A fitted model's guesses.

We ran ML-r2SCAN on ScPtHf (Pnma) and found that its ω_p is 2.48 eV.

When RaCoAl4 (Pmma) is calculated with ML-r2SCAN, the bulk modulus B_0 is 54 GPa.

We ran ML-r2SCAN+rVV10 on single-layer PdSe2 on an Al(100) electrode and found that its ideal work of separation (unrelaxed) is 3.68 J m-2.

We ran ML-r2SCANh on K3NpO4 (P2/c) and found that its static dielectric constant is 10.1.

When Li_Mg in tetragonal MgAg2GeS4 (I-4, tetragonal) is calculated with ML-r2SCAN with HSE06 band edges (remark: further charges may be stable), the trap level E_t − E_v (0/-1) is 0.32 eV.

We ran ML-HSE06 on monoclinic SnBeRb2Te4 (C2/c, monoclinic) and found that its estimated band-gap energy is 1.21 eV.

We ran ML-r2SCAN+rVV10 with HSE06 band edges on Pb(001) on top of SrF2(111) (fluorite structure) and found that its Φ_Bn is 3.50 eV.

We ran ML-r2SCAN with HSE06's shift on a-(ZrO2)0.71(GeO2)0.15(SiO2)0.14 (remark: a learned potential made the glass; this method failed a lab check) and found that its estimated Tauc gap energy E_T is 5.27 eV.

When Sc(0001) on top of Ti2N(101) (anti-rutile structure) is calculated with ML-r2SCAN+rVV10 (remark: this method failed a lab check), the work of separation (WoS) is 3.28 J m-2.

When the orthorhombic PdZr3N(132) surface (Cmcm, orthorhombic) is calculated with ML-r2SCAN, the surface energy σ is 1.95 J m-2.

When tetragonal ScSi4 (P4/mbm, tetragonal) is calculated with ML-r2SCAN (remark: without LO-TO splitting), the highest Γ-point phonon frequency is 455 1/cm.

We ran ML-r2SCAN+rVV10 with HSE06 band edges on LaPt2(110) [Fd-3m]/HfO2(111) [Fm-3m] (remark: this method failed a lab check) and found that its Φ_Bn is 1.64 eV.

We ran ML-r2SCAN on skutterudite iridium triantimonide and found that its high-frequency relative permittivity is 19.6.

When NaYS2(0001) [R-3m] on a TiO2(100) [P42/mnm] substrate, coincidence cell 2 is calculated with ML-r2SCAN+rVV10 with HSE06 band edges, the band offset VBM(NaYS2) − VBM(TiO2) is 2.76 eV.

We ran an ML model of a learned potential on a-Si0.71Ta0.16Sr0.13O1.725N0.15 and found that its ρ is 3.47 g/cm^3.

When a-(Lu2O3)0.449(TiO2)0.551 is calculated with ML-r2SCAN (remark: a learned potential made the glass), the static dielectric constant ε_0 is 18.9.

When the monoclinic Sr5Si2Bi(101) surface (Cm, monoclinic) is calculated with ML-r2SCAN, the surface energy σ is 0.56 J m-2.

We ran ML-DD-RSH-CAM on Si on Al's site in BaAl(BO3)F2 (P-62c) (remark: further charges may be stable) and found that its trap level E_t − E_v (+1/0) is 8.59 eV.

We ran ML-r2SCAN+rVV10 on orthorhombic SnNa2K3P3 (Cmce, orthorhombic) and found that its effective mass (holes) is 2.28 mₑ.

We ran ML-HSE06 on the (110) surface of Ca2BiFeO6 (C2/m) (from the bulk band edges) and found that its VBM depth below vacuum is 5.12 eV.

When bilayer MgPTe3 is calculated with ML-r2SCAN+rVV10 (remark: this method failed a lab check), the interlayer separation energy is 0.247 J m-2.

We ran ML-r2SCAN+rVV10 with HSE06 band edges on monolayer MoS2 on TiN(100) (remark: this method failed a lab check) and found that its Φ_Bn is 0.13 eV.

When Mg(HRhO3)2·4H2O (C2/c) is calculated with ML-r2SCAN+U+rVV10 (remark: without LO-TO splitting), the highest Γ-point phonon frequency is 3441 1/cm.

We ran ML-r2SCAN on YBi(BO3)2 (Pmn21) and found that its estimated band-gap energy is 4.07 eV.

When tetragonal Bi2CaO4 (I41/a, tetragonal) is calculated with ML-r2SCAN, the effective mass (holes) is 2.90 mₑ.

When the tetragonal PdFe2Nb8Sb4(103) surface (I-42m, tetragonal) is calculated with an ML model of the study of adsorption in HSE06+D4 (starting from r2SCAN's structures), the E_ads(H) from HSE06+D4 is -1.23 eV.

When the (20-1) surface of BaGeSe3 (C2/m) is calculated with ML-r2SCAN+rVV10, the surface energy σ is 0.34 J m-2.

When BaTiO3(010) [Amm2] on a ScAlN2(010) [Pmc21] [wurtzite (10-10)] substrate, coincidence cell 3 is calculated with ML-r2SCAN+rVV10 with HSE06 band edges, the band offset VBM(BaTiO3) − VBM(ScAlN2) is -2.41 eV.

We ran ML-r2SCAN on the cubic CuPd6Y12(411) surface (Im-3, cubic) and found that its vacuum work function is 3.19 eV.

When 2L-InSeS is calculated with ML-r2SCAN+rVV10 (remark: this method failed a lab check), the interlayer separation energy is 0.297 J m-2.

When amorphous La55Ti45 oxide is calculated with ML-r2SCAN (remark: a learned potential made the glass), the static dielectric constant ε_0 is 24.2.

When monoclinic distrontium diborate (Cc, monoclinic) is calculated with ML-HSE06, the estimated band-gap energy is 5.96 eV.